Fm-3m Co(100) on P3221 SiO2(01-11)
functional: ML-r²SCAN+rVV10 with HSE06 band edges
remark: this method failed a lab check
hole barrier: 4.53 eV

Pm-3m FeCo(110) contact to Pnma NiH2(011)
functional: ML-r²SCAN+rVV10 with HSE06 band edges
remark: this method failed a lab check
hole barrier: 1.28 eV

Pm-3n V3Sn(110) on R-3m Ba3As2O8(0001)
functional: ML-r²SCAN+rVV10 with HSE06 band edges
remark: this method failed a lab check
hole barrier: 5.32 eV

Fm-3m ZrN(100) contact to Pm-3m BaZrO3(100)
functional: ML-r²SCAN+rVV10 with HSE06 band edges
remark: this method failed a lab check
hole barrier: 4.46 eV

C2/m NbSb2(001) contact to Cc Cu2SnS3(010)
functional: ML-r²SCAN+rVV10 with HSE06 band edges
remark: this method failed a lab check
hole barrier: 0.63 eV

Cmcm NbB(001) on Fm-3m CaO(100)
functional: ML-r²SCAN+rVV10 with HSE06 band edges
remark: this method failed a lab check
hole barrier: 3.83 eV

I4/m Nb5Te4(110) contact to Fm-3m KI(100)
functional: ML-r²SCAN+rVV10 with HSE06 band edges
remark: this method failed a lab check
hole barrier: 2.61 eV

Cmcm BaPd(010) contact to P42/mnm ZnSb2O6(101)
functional: ML-r²SCAN+rVV10 with HSE06 band edges
remark: this method failed a lab check
hole barrier: 3.05 eV

I4/mcm Mo5Si3(100) on C2/m Zn2V2O7(111)
functional: ML-r²SCAN+rVV10 with HSE06 band edges
remark: this method failed a lab check
hole barrier: 3.09 eV

P63/mmc Ta2AlC(0001) contact to I-42m NiSi3P4(102)
functional: ML-r²SCAN+rVV10 with HSE06 band edges
remark: this method failed a lab check
hole barrier: 0.51 eV

Fm-3m Al(100) contact to P-1 NbScO4(110) [baddeleyite (110)]
functional: ML-r²SCAN+rVV10 with HSE06 band edges
remark: this method failed a lab check
hole barrier: 4.35 eV

Fm-3m ZrC(100) contact to Pnma MoO3(100)
functional: ML-r²SCAN+rVV10 with HSE06 band edges
remark: this method failed a lab check
hole barrier: 2.88 eV